formula  symmetry  system  method  remark  result
AgCs2Mg3P3  P-1, No. 2  -  ML-r2SCAN+rVV10  -  electron effective mass m* 0.46 m_e
C14H14AgN5O2  P2/c, No. 13  (010)-oriented surface  ML-r2SCAN+rVV10  -  IP 4.92 eV
1L SnO supported on Ta(111)  -  -  ML-r2SCAN+rVV10  -  unrelaxed interfacial cleavage energy 2.27 J/m2
amorphous SiAsSeS (atomic ratio Si:As:Se:S = 10:31:36:23)  -  -  ML-r2SCAN+D3  a learned potential made the glass  predicted electronic gap not counting tail states 1.99 eV
RuGa on top of ZnO(0001)  -  -  ML-r²SCAN  -  areal energy density of the interface 1.38 J/m2
amorphous Ta–Bi–Si–O (19.7 at.% Ta, 7.5 at.% Bi, 4.1 at.% Si and 68.7 at.% O)  -  -  ML-r2SCAN+rVV10  a learned potential made the glass  density 7.26 g/cc
V6Si5(010) [Ibam]/YSF(0001) [P6_3/mmc]  -  -  ML-r2SCAN+rVV10  this method failed a lab check  ideal work of separation 0.97 J/m2
Bi2O4Sr  C2/m, No. 12  -  ML-r2SCAN and r2SCAN+rVV10  -  static dielectric constant 18.2
N2V3Zr  C2/m, No. 12  -  ML-r²SCAN  -  intraband plasma frequency 2.70 eV
1L ZrS3 supported on ZrC(100)  -  -  ML-r2SCAN+rVV10 with HSE06 band edges  this method failed a lab check  φBn 0.02 eV
Au7Ba2Sb  P-4m2, No. 115  -  ML-r²SCAN  -  predicted Eg 0.00 eV
BaFeHgI2O2  Pc, No. 7  -  ML-r2SCAN+rVV10  -  hole effective mass 11.6 m_e